| crystal | theory | remark | electron barrier [eV] |
|---|---|---|---|
| LaH₂/c-BN(110) metal-semiconductor junction | ML-r²SCAN with HSE06 band edges | this method failed a lab check | 2.18 |
| OsO₂/4H-SiC(0001̄) metal-semiconductor junction | ML-r²SCAN with HSE06 band edges | this method failed a lab check | 1.63 |
| EuSi2 on Si(001), with segregated Be | ML-r²SCAN with HSE06 band edges | this method failed a lab check | 0.53 |
| ScRe2 on AlGaSb2(110) | ML-r²SCAN with HSE06 band edges | this method failed a lab check | 0.28 |
| Hf₂Ga/InAlAs₂(110) metal-semiconductor junction | ML-r²SCAN with HSE06 band edges | this method failed a lab check | 0.37 |
| Ta₃B₄/diamond(110) metal-semiconductor junction | ML-r²SCAN with HSE06 band edges | this method failed a lab check | 4.44 |
| Ti/SiGe(110) metal-semiconductor junction | ML-r²SCAN with HSE06 band edges | this method failed a lab check | 0.58 |
| HfW₂/3C-SiC(110) metal-semiconductor junction | ML-r²SCAN with HSE06 band edges | this method failed a lab check | 0.49 |